ML-GW (G₀W₀@r2SCAN) predicts that Ba2PdSn2O8 (C2/m) has an estimated VBM–CBM gap of 3.74 eV. ML-HSE06 hybrid DFT gives tetragonal Nb2Si3Te (#99) an estimated VBM–CBM gap of 0.00 eV. ML-HSE06 hybrid DFT gives monoclinic zinc ultraphosphate (ZnP4O11) (#14) an estimated VBM–CBM gap of 7.14 eV. ML-HSE06 hybrid DFT gives triclinic RhHf7(P2O7)8 (#1) an estimated VBM–CBM gap of 2.39 eV. ML-HSE06 hybrid DFT gives monoclinic Na10CdIn8TiS20 (#10) an estimated VBM–CBM gap of 1.69 eV. ML-DD-r2SCANH with spin-orbit coupling gives tetragonal ZrTaRu2PTe (#115) an estimated VBM–CBM gap of 0.83 eV. ML-HSE06 hybrid DFT predicts that CrPoBr (P3m1) has an estimated VBM–CBM gap of 1.01 eV. ML-HSE06 hybrid DFT gives monoclinic Cr2MoO8 (#8) an estimated VBM–CBM gap of 2.31 eV.